Machine-learning estimates, not calculations

When Ir3Si (001) on RbAlF4 (001) is calculated with surrogate r²SCAN+rVV10 (remark: this method failed a lab check: work of separation), the ideal work of separation is 0.3 J m⁻².